Rough figures, taken from calculations and perturbed at random.

The approximate HSE06 hybrid DFT number for the change in the band discontinuities ΔEv and ΔEc (In0.5Ga0.5P minus GaAs) of a substitutional B impurity (Ga or In site) at the In0.5Ga0.5P/GaAs(001) interface (1.56·10¹⁴ at./cm²) is 0.00 eV.
With approximate r2SCAN meta-GGA, the band offset shift (Si0.5Ge0.5 − Ge) for Si0.5Ge0.5 on Ge(001) with a substitutional Pb impurity (Ge or Si site) at the interface (0.78·10¹⁴ at./cm²) (remark: the alloy is an ordered stand-in) is -0.01 eV.
With exchange and correlation described by approximate r2SCAN meta-GGA, the change in the band discontinuities ΔEv and ΔEc (In0.5Ga0.5As minus InP) for Cl as an interstitial at the interface of In0.5Ga0.5As on InP(001) (1.43×10¹⁴ per cm²) (remark: a nearly equal site gives another shift) is about -0.1 eV.
Q: What is the approximate r2SCAN meta-GGA change in the band discontinuities ΔEv and ΔEc (In0.5Al0.5As minus In0.5Ga0.5As) for O in place of As at the interface of In0.5Al0.5As on In0.5Ga0.5As(001) (1.44×10¹⁴ per cm²)? A: about 0.04 eV.
With the approximate HSE06 hybrid DFT functional, the change in the band discontinuities ΔEv and ΔEc (In0.5Al0.5As minus InP) for a substitutional N impurity (As or P site) at the In0.5Al0.5As/InP(001) interface (1.43·10¹⁴ at./cm²) works out to about -0.02 eV.
The approximate r2SCAN meta-GGA result for the change in the band discontinuities ΔEv and ΔEc (In0.25Ga0.75As minus GaAs) of P replacing As at the interface between In0.25Ga0.75As and the GaAs(001) substrate (0.78·10¹⁴ at./cm²) is 0.0 eV.
For substitutional B on the Al, Ga or In site at the In0.5Al0.5As/In0.5Ga0.5As(001) heterointerface (1.44·10¹⁴ at./cm²), the change in the band discontinuities ΔEv and ΔEc (In0.5Al0.5As minus In0.5Ga0.5As) at the approximate HSE06 hybrid DFT level of theory is about 0.02 eV.
If approximate r2SCAN meta-GGA is used for N in place of P at the interface of In0.5Al0.5P on In0.5Ga0.5P(001) (1.55×10¹⁴ per cm²), the resulting change in the band discontinuities ΔEv and ΔEc (In0.5Al0.5P minus In0.5Ga0.5P) is -0.01 eV.
The approximate r2SCAN meta-GGA change in the band discontinuities ΔEv and ΔEc (In0.25Ga0.75As minus GaAs) for a substitutional Fe impurity (Ga or In site) at the In0.25Ga0.75As/GaAs(001) interface (1.56·10¹⁴ at./cm²) is 0.04 eV.
This section concerns a substitutional Al impurity (Ga or In site) at the In0.25Ga0.75N/GaN(0001) interface (2.85·10¹⁴ at./cm²), whose change in the band discontinuities ΔEv and ΔEc (In0.25Ga0.75N minus GaN) in approximate HSE06 hybrid DFT is 0.05 eV.
We report the approximate r2SCAN meta-GGA band offset shift (GaAs − Ge) for substitutional Pb on the Ge site at the GaAs/Ge(110) interface (1.46·10¹⁴ at./cm²) as 0.04 eV.
This section concerns P replacing As at the interface between In0.25Ga0.75As and the GaAs(001) substrate (1.56·10¹⁴ at./cm²), whose change in the band discontinuities ΔEv and ΔEc (In0.25Ga0.75As minus GaAs) in approximate HSE06 hybrid DFT is 0.01 eV.
The approximate r2SCAN meta-GGA change in the band discontinuities ΔEv and ΔEc (InAs minus GaSb) for N in place of Sb at the interface of InAs on GaSb(001) (0.66×10¹⁴ per cm²) is about 0.03 eV.
Q: What is the approximate r2SCAN meta-GGA change in the band discontinuities ΔEv and ΔEc (In0.5Al0.5As minus In0.5Ga0.5As) for substitutional Fe on the Al, Ga or In site at the In0.5Al0.5As/In0.5Ga0.5As(001) heterointerface (1.44·10¹⁴ at./cm²)? A: -0.02 eV.
In this work, the change in the band discontinuities ΔEv and ΔEc (In0.5Ga0.5P minus GaAs) for a substitutional Sb impurity (As or P site) at the In0.5Ga0.5P/GaAs(001) interface (1.56·10¹⁴ at./cm²) at the approximate r2SCAN meta-GGA level is 0.00 eV.
